Calculated results with some random noise added

compound  space group  system  theory  remark  result
Si3N4  P63/m  Br migration by the interstitial mechanism, β-phase, charge +1  approximate r²SCAN  -  migration barrier (along [0 0 1]) 0.65 eV
wurtzite beryllium oxide  P6₃mc  vacancy-mediated C diffusion on the O sublattice, q=0  approximate r²SCAN  -  migration barrier (within the (0 0 1) plane) 3 eV
4H-silicon carbide  -  O at the C position complexed with O at the C position (OC–OC)  approximate HSE  -  transition level above valence band (+2/0) 2.7 eV
bcc niobium  Im-3m  C interstitial migration  approximate r²SCAN  -  migration barrier (in all three dimensions) 1.55 eV
ordered Hf₀.₅Zr₀.₅O₂  Pc  Sc at the Hf position complexed with Ga at the Hf position (ScHf–GaHf), atomically ordered alloy  approximate HSE  the host may rearrange around Ga_Hf–Sc_Hf(+1); a lower state of Ga_Hf–Sc_Hf(+1) may be missing; the host may rearrange around Ga_Hf–Sc_Hf(0)  transition level below conduction band (+1/0) 4.87 eV
zircon-type hafnium silicate  I4₁/amd  Fe interstitial migration, q=0, unpaired electrons: 2  approximate HSE  -  migration barrier (along [0 0 1]) 0.32 eV
BN  F-43m  C on N's site next to a vacancy of N  approximate HSE  C_N–v_N can rearrange into a lower defect; v_N can rearrange into a lower defect  binding energy (positive if they attract) (between neutral defects) 4.6 eV
monoclinic HfO2  P21/c  Sn on Hf's site next to Sn on Hf's site  approximate HSE  some electrons of Sn_Hf–Sn_Hf(-4) may be the host's own; the host may rearrange around Sn_Hf–Sn_Hf(-4)  binding energy (positive if they attract) (Sn_Hf(-2) + Sn_Hf(-2) → Sn_Hf–Sn_Hf(-4)) -0.64 eV
fluorite calcium fluoride  -  interstitial H atom complexed with Y at the Ca position (Hᵢ–Y_Ca)  approximate HSE  Y_Ca–H_i(+2) is lower with its parts further apart  binding energy (positive if they attract) (Y_Ca(+1) + H_i(+1) → Y_Ca–H_i(+2)) -0.64 eV
diamond cubic silicon  -  interstitial Cl atom complexed with a substitutional C dopant (Clᵢ–C_Si)  approximate HSE  -  binding energy (positive if they attract) (Fermi level at the conduction band's bottom) 0.94 eV
bixbyite In2O3  Ia-3  Zn on In's site next to interstitial F  approximate HSE  Zn_In–F_i(+1) can rearrange into a lower defect; Zn_In–F_i(0) can rearrange into a lower defect; the host may rearrange around Zn_In–F_i(0); Zn_In–F_i can rearrange into a lower defect  transition level below conduction band (+1/0) 2.25 eV
wurtzite GaN  P63mc  B on Ga's site next to Zn on Ga's site  approximate HSE  -  binding energy (positive if they attract) (B_Ga(0) + Zn_Ga(-1) → B_Ga–Zn_Ga(-1)) 0.18 eV
rhombohedral LaAlO3  R-3c  Ca on La's site next to Ca on La's site  approximate HSE  -  transition level above valence band (0/-1) 0.2 eV
IGZO (InGaZnO₄)  P2/m  missing Zn atom complexed with Li at the Zn position (VZn–LiZn), atomically ordered alloy  approximate HSE  -  binding energy (positive if they attract) (Li_Zn(-1) + v_Zn(-1) → Li_Zn–v_Zn(-2)) -0.16 eV
rutile tin dioxide  P4₂/mnm  Br interstitial migration, q=-1  approximate HSE  In r2SCAN a form with the displaced host atom further from the guest, or the host further rearranged, lies up to 0.5 eV below the lowest compact form  migration barrier (along [0 0 1]) 0.18 eV
B4 zinc oxide  -  missing O atom complexed with Mg at the Zn position (VO–MgZn)  approximate HSE  -  binding energy (positive if they attract) (Mg_Zn(0) + v_O(+2) → Mg_Zn–v_O(+2)) -0.13 eV
monoclinic zirconium dioxide  -  missing Zr atom complexed with Hf at the Zr position (VZr–HfZr)  approximate HSE  the host may rearrange around Hf_Zr–v_Zr(-1); Hf_Zr–v_Zr can rearrange into a lower defect; the host may rearrange around v_Zr(-1); v_Zr can rearrange into a lower defect  binding energy (positive if they attract) (Hf_Zr(0) + v_Zr(-1) → Hf_Zr–v_Zr(-1)) -0.27 eV
bixbyite yttria  -  missing Y atom complexed with N at the O position (VY–NO)  approximate HSE  N_O–v_Y(-4) may not be converged  transition level above valence band (-3/-4) 3.74 eV
GaAs  F-43m  Zn migration by the vacancy mechanism, zinc-blende, on Ga's site, paired with a vacancy of Ga, charge -4  approximate r²SCAN  The guest and the vacancy have formal charges of one sign, so they may repel, and be kept together only by the definition  migration barrier (in all three dimensions) 2.21 eV
beta-gallium(III) oxide  C2/m  Zn at the Ga position complexed with Hf at the Ga position (ZnGa–HfGa)  approximate HSE  -  binding energy (positive if they attract) (Fermi level at the host's own trapped hole's level) -0.25 eV
quartz (silica)  P3₂21  interstitial H atom complexed with Al at the Si position (Hᵢ–Al_Si)  approximate HSE  -  binding energy (positive if they attract) (Al_Si(0) + H_i(+1) → Al_Si–H_i(+1)) 0.49 eV
zinc-blende InP  F-43m  P on In's site next to Zn on In's site  approximate HSE  -  binding energy (positive if they attract) (P_In(0) + Zn_In(-1) → P_In–Zn_In(-1)) -0.26 eV
3C-gallium phosphide  -  Te at the P position complexed with Si at the Ga position (TeP–SiGa)  approximate HSE  -  binding energy (positive if they attract) (between neutral defects) 0.77 eV
α-aluminum oxide  R-3c  Cl at the O position complexed with C at the O position (ClO–CO)  approximate HSE  the host may rearrange around C_O–Cl_O(+3)  binding energy (positive if they attract) (C_O(+2) + Cl_O(+1) → C_O–Cl_O(+3)) 0.05 eV